Estimates for ideal, clean interfaces

I4/mmm Ca4P2O(001) on P42/mnm FeGa3(001) / ML-r2SCAN+rVV10 / ideal work of separation: 1.52 J m-2